Machine-learning estimates (not simulated directly):

Sr₂Mg₃O₅ (001) surface (No. 47)
functional: ML-DFT (r2SCAN)
surface energy: 0.9 J/m²

SrCoAs₂O₇ (No. 14)
functional: ML-hybrid DFT (HSE06)
electronic permittivity: 3.0

HfO₂ covered by GaNb, with 2 interfacial O atoms per nm²
functional: ML-DFT (r2SCAN)
remark: a learned potential made the glass
unrelaxed work of separation: 2.3 J/m²

La₂Cr₂BiRuS₇ (011) surface (No. 7)
functional: ML-r²SCAN+D4
ionization potential: 4.5 eV